According to ML-r2SCAN, PrBeGeH (P4/nmm) has a phonon-limited resistivity at 300 K of 47 μΩ cm.
At the ML-r2SCAN level, Hf2Zn17Ag8Rh (P4mm) shows a plasma frequency of 4.59 eV.
At the ML-r2SCAN+rVV10 level, amorphous Si46Al30Hf15B9 oxide (remark: a learned potential made the glass) shows a density of 3.47 g/cm³.
At the ML-r2SCAN+rVV10 with HSE06 band edges level, a Mn dopant on a Nd site in Nd2EuS4 (I-42d) (growth conditions giving the lowest defect formation energy) (remark: further charges may be stable) shows a formation energy with Fermi level in mid gap of 0.79 eV.
According to ML-HSE06, amorphous Y51Ta28Si21 oxide (remark: a learned potential made the glass) has an estimated gap with tail states of 5.13 eV.
According to ML-r2SCAN, a dilute Ti solute in Pd (Fm-3m) has a heat of solution from its element of -3.23 eV.
At the ML-r2SCAN+rVV10 level, melt-quenched amorphous Ge27S39Sb34 (remark: a learned potential made the glass) shows a Young's modulus of 30.4 GPa.
According to ML-r2SCAN, Hf3Si2 on AlAs(110) has an interface energy of 1.05 J/m².
At the ML-r2SCAN+rVV10 with HSE06 band edges level, a R-3m RbTmS2 (10-11)/R-3m RbNdO2 (10-14) heterostructure (remark: 4f levels left out) shows a valence offset (film less substrate) of -0.22 eV.
At the ML-r2SCAN level, CaGd2BeO5 (C2/c) shows an electronic permittivity of 4.18.
At the ML-HSE06 level, In8PaSn7GeSb7O48 (Cmm2) shows a formation energy of -1.67 eV per atom.
At the ML-r2SCAN+D3 level, melt-quenched amorphous Al6As22S56Sb16 (remark: a learned potential made the glass) shows a formation energy of -0.24 eV/atom.
At the ML-r2SCAN+rVV10 level, MnRh2Te4 (311) (Fd-3m) shows a surface energy of 0.90 J/m².
According to ML-r2SCAN, ordered ScIn2.5Ga2.5Bi (P4/mmm) has a shear modulus of 9.6 GPa.
According to ML-r2SCAN+rVV10, YSiTe3 (R-3) has an estimated band gap of 1.26 eV.
At the ML-r2SCAN+rVV10 level, CON2W2 (P2_12_12_1) shows a formation energy of -0.65 eV per atom.
At the ML-r2SCAN+rVV10 level, the (11-22) surface of Y3Nb2Ir3 (P63/mcm) shows a surface energy of 1.91 J/m².
At the ML-HSE06 level, an As dopant on a S site in Tl2ZrS3 (P2_1/m) (remark: further charges may be stable) shows a transition level above valence band (0/-1) of 0.08 eV.
According to ML-r2SCAN+rVV10 with HSE06 band edges, 1L-ZrS2 in contact with Ti3C2Cl2 (remark: this method failed a lab check) has an electron barrier of 0.25 eV.
According to ML-HSE06, InTeI (Pmn2_1) has an estimated band gap of 2.20 eV.
At the ML-r2SCAN level, ScZrInB3 (10-12) (P-3m1) shows a surface energy of 1.89 J/m².
According to ML-r2SCAN on a learned potential's paths, Al diffusing interstitially in Hf2AlC (P6_3/mmc) (path: the easiest) has a migration barrier of 0.35 eV.
At the ML model of a learned potential level, melt-quenched amorphous Sn0.5Ti0.5O2 shows a density of 4.56 g/cm³.
At the ML-r2SCAN level, CaCdHfS4 (P4_122) shows a bulk modulus of 68 GPa.
At the ML-r2SCAN level, Ir3N (Pnma) shows a bulk modulus of 348 GPa.
According to ML-HSE06, Be6Co9B5O25 (R-3m) has an estimated band gap of 2.35 eV.
At the ML-RPBE level, BaCu2Al3 (10-10) (P6/mmm) shows an adsorption energy of H by RPBE of -0.36 eV.
According to ML-r2SCAN, Ba4Y2Lu4O13 (Cm) has a hole mass of 2.87 m_e.
According to ML-r2SCAN, Co4Ir (001) (I4/m) has an adsorption energy of H by r2SCAN of -0.56 eV.
At the ML-r2SCAN level, Zr2Si2N5 (P-3m1) shows a bulk modulus of 112 GPa.
At the ML-r2SCAN+U level, MgCoCr4O8 (P-1) shows an electron effective mass of 3.2 electron masses.
At the ML-r2SCAN level, SrVO3F (P2_1/c) shows a hole mass of 6.1 m_e.